These calculated values have been blurred a little, so none is exact

approximate HSE06 gives the C_Ga-H_i complex in wurtzite GaN a pair binding energy for a Fermi level at mid-gap of 1.98 eV.

approximate HSE06 gives Mg at a site normally held by C immediately neighbouring the C_i defect in diamond a binding energy evaluated at the conduction band's bottom of 1.68 eV.

approximate HSE06 gives the Ta_Hf-V_O complex in HfZrO4 (space group Pc) (an ordered alloy) a pair binding energy at total charge 0 of 0.43 eV.

approximate HSE06 predicts that the first-neighbour pair formed by a vacancy on the Si sublattice and a single C atom replacing Si in diamond cubic Si has a binding energy of the -1 complex of 0.68 eV.

approximate HSE06 gives Al on Hf's site next to Ti on Hf's site in monoclinic HfO2 (space group P21/c) a complex binding energy, Al_Hf(0) + Ti_Hf(0) → Al_Hf–Ti_Hf(0) of 0.31 eV.

approximate r2SCAN predicts that Ag-site Ti with an adjacent Ag vacancy in fcc Ag has a rate-limiting migration barrier (in all three dimensions) of 0.44 eV.

approximate r2SCAN gives the Zn_Al–V_Al complex in charge state -4 in Al2O3 (θ-phase) (remark: The guest and the vacancy have formal charges of one sign, so they may repel, and be kept together only by the definition) a rate-limiting migration barrier (along [0 1 0]) of 2.32 eV.

approximate HSE06 gives C on O's site next to C on O's site in β-Ga2O3 (space group C2/m) (remark: C_O–C_O(+4) may not be converged; the host may rearrange around C_O–C_O(+4)) an energy released by the reaction C_O(0) + C_O(+4) → C_O–C_O(+4) of 2.56 eV.